Estimates, from a fitted model

Columns: ML-estimated band gap [eV]; ML-estimated bulk modulus [GPa]; ML-estimated volume per atom [Å³]; ML-estimated Debye θ [K]
LiAlS2 = 4.84, 50, 19.69, 420
ZnBiAsO = 0.66, 58, 20.2, 189
K2PdCl4I2 (No. 225) = 1.51, 16.3, 30.2, 151
Na2Ge1.8Si0.2Se5 = 2.38, 20.3, 27.0, 178
BaLa2Pb3O10 = 2.07, 128, 15.29, 342
CsIn10HgAs3Se12 = 1.43, 28.2, 29.5, 174
Cs1.2Rb2.8SnPb3I12 = 1.55, 11.9, 44.6, 108
Tm7GaO12 = 5.40, 159, 13.67, 410